Estimates, from a fitted model

Columns: ML-estimated band gap [eV]; ML-estimated thermal conductivity [W/m·K]; ML-estimated ΔH_f [eV/atom]; ML-estimated Debye temperature [kelvins]; ML-estimated melting temperature T_m [K]
Cd0.1Zn2.9Ga2Te6: 1.68 3.07 -0.51 209 1200
LaSe3: 1.16 6.0 -1.48 216 1400
Si0.8AgGaGe0.2Se4: 2.45 0.67 -0.55 217 1000
Hg2AsN3: 1.35 4.40 0.38 256 960
AgGa0.18In0.82P2Se6: 1.72 1.37 -0.31 181 930
Sn0.61In0.39O2: 3.36 21.1 -1.90 472 2000
Cd2HgTe3: 0.67 1.10 -0.38 149 1100
Pb0.33Ge0.67Se: 0.87 0.68 -0.38 177 880
Rb2Cd3Ge2Se8: 2.21 0.62 -0.77 163 990
I2O4PtRbY: 2.11 1.35 -1.79 173 1200
rhombohedral Ba3LaGdTe6 [No. 167]: 1.53 0.68 -1.83 161 1600
EuAl2As2: 0.76 6.0 -0.90 305 1700
Sr3Sc2Cu2S2Te5: 1.16 1.05 -1.49 219 1500
Na2Al2GeO6: 5.42 3.40 -2.70 512 1500
Br0.01Na0.49GePb1.75S4: 2.07 0.63 -0.59 196 1000
SrNdCuSe3: 1.99 1.26 -1.76 228 1500